This document contains no calculations or measurements, only machine-learned estimates of what each named method would give. Some random noise has been added.

With exchange and correlation described by ML-r2SCAN, the relaxed work of separation for the Co(0001)/ThO2(111) (fluorite structure) junction incorporating B at 4.2 atoms per nm² (remark: not checked against measurements) is 1.7 J/m².
Turning to Sn(100) on TiSi2(001) (C49 structure) with Al at a coverage of 0.90 ML where the two meet (remark: this method has passed no lab check, and failed one on pairs that react), the ML-r2SCAN+rVV10 relaxed work of separation (impurity left on the energetically preferred surface) amounts to 1.4 J/m2.
Estimated interfacial work of separation (both surfaces relaxed, impurity retained by the one that binds it more strongly) for Al(111) deposited over N impurities at 1.0e15 cm⁻² on calcium hexaboride-type LaB6(111) (remark: this method has passed no lab check, and failed one on pairs that react) (ML-r2SCAN+rVV10): 1.2 J/m².
With exchange and correlation described by ML-r2SCAN, the work of adhesion (energy per area to part the interface into relaxed surfaces, leaving the impurity where the energy is lower) for the Cd(0001)/ZrO2(101) (tetragonal zirconia structure) interface with 12.1 atoms of Cl per square nanometre (remark: not checked against measurements) is 0.2 J/m2.
Next is the Cu(001)/ζ-Fe2N-type V2C(111) interface after the addition of 10.1 atoms of C per square nanometre (remark: not checked against measurements), where ML-r2SCAN puts the relaxed work of separation (impurity left on the energetically preferred surface) at 2.05 J/m2.
Our ML-r2SCAN estimate of the relaxed separation work for the Ru(0001)/tungsten carbide-type TaN(10-10) interface after the addition of 5.9e14 Cl atoms per square centimetre (remark: not checked against measurements) is 0.10 J/m².
The short answer is that the ML-r2SCAN separation energy per unit area (after relaxation, impurity kept on the side that minimizes the energy) for the Sn(100)-on-CoSi2(111) (fluorite structure) interface carrying an amount of N equivalent to 1.00 ML (remark: not checked against measurements) is 1.03 J/m2.
For reference, the ML-r2SCAN+rVV10 relaxed interfacial work of separation for the Tl(0001)-on-MoSi2(101) (molybdenum disilicide structure) interface carrying F at a dose of 1.2e15 cm^-2 (remark: this method has passed no lab check, and failed one on pairs that react) is 0.8 J/m².
ML-r2SCAN relaxed adhesion energy (work per area to split the interface, minimized over which surface keeps the impurity) for the Nb(110)/YB-ended aluminium diboride-type YB2(11-21) stack with 1.0e15 atoms/cm² of Mg between the layers (remark: not checked against measurements): 1.9 J/m2.
